Estimated by a model fitted to DFT

At the surrogate hybrid DFT (HSE06) level, a complex of a vanadium-for-C substitution and a P-for-C substitution in 4H-SiC shows a binding energy (positive if they attract) (Fermi level at the valence band's top) of -0.58 eV. At the ML-estimated hybrid DFT (HSE06) level, a complex of a Li-for-Al substitution and a Ga-for-Al substitution in α-Al2O3 [R-3c, #167] shows a binding energy (positive if they attract) (Ga_Al(0) + Li_Al(-1) → Ga_Al–Li_Al(-1)) of 0.08 eV. At the ML-predicted hybrid DFT (HSE06) level, As on Hf's site next to As on O's site in monoclinic HfO2 [P21/c] shows a binding energy (positive if they attract) (As_Hf(+1) + As_O(-1) → As_Hf–As_O(0)) of 2.06 eV. At the estimated hybrid DFT (HSE06) level, a complex of Mn in an interstitial position and a P-for-Ga substitution in monoclinic Ga2O3 shows a binding energy (positive if they attract) (P_Ga(+2) + Mn_i(0) → P_Ga–Mn_i(+2)) of 0.31 eV. According to ML-estimated hybrid DFT (HSE06), a complex of Cr in an interstitial position and a Sn-for-In substitution in bixbyite In2O3 has a binding energy (positive if they attract) (Sn_In(+1) + Cr_i(0) → Sn_In–Cr_i(+1)) of 0.07 eV.